## orthorhombic LiSi<sub>3</sub>N<sub>4</sub> (#60), at 300 K
ML-r²SCAN results
lattice thermal conductivity: 39 W/(m K)

## triclinic Ac<sub>18</sub>Zn<sub>4</sub>Cr<sub>3</sub>Cd<sub>2</sub>Se<sub>14</sub>S<sub>28</sub> (#2)
ML-r²SCAN results
largest spin moment within a sphere: 2.86 μB

## cubic HfCo<sub>4</sub>Rh (#216)
ML-r²SCAN results
reflectance (550 nm): 55.6 %

## orthorhombic ZrNb<sub>3</sub>Ge<sub>2</sub> (#36)
ML-r²SCAN results
Debye temperature: 407 K

## monoclinic Ag<sub>2</sub>In<sub>2</sub>TeSe<sub>3</sub> (#5), at 300 K
ML-r2SCAN+rVV10 results
median lifetime (heat carriers): 6.1 ps

## triclinic LiCa<sub>4</sub>GaAs<sub>4</sub> (#1)
ML-r²SCAN results
r2SCAN gap without the coupling: 1.18 eV

## Ca2ZnSi8Pd9Au4 (Pmn21)
ML-r²SCAN results
reflectance (650 nm): 56.3 %

## triclinic C<sub>5</sub>H<sub>7</sub>NO<sub>2</sub>Pd (#2)
ML-r2SCAN+rVV10 results
elastic constant (C12): 12 GPa

## tetragonal VB<sub>2</sub>Pt (#123)
ML-r²SCAN results
elastic constant (C11): 426 GPa

## Sr6CaZr(TmO3)6 (R-3)
ML-r²SCAN results
distance to the next valence band: 0.001 eV

## hexagonal SbB<sub>3</sub>Se<sub>6</sub> (#187)
ML-r2SCAN+rVV10 and r2SCAN results
hole polaron binding: 18.8 meV

## orthorhombic Ca<sub>3</sub>ZnNiAg<sub>12</sub>Sn<sub>2</sub> (#72)
ML-r²SCAN results
resistivity times mean free path along best axis: 16.7 ×10⁻¹⁶ Ω m²